At the ML-r2SCAN level, orthorhombic Re$_3$CoRh (Ama2, no. 40) shows a formation energy per atom of 0.02 eV per atom.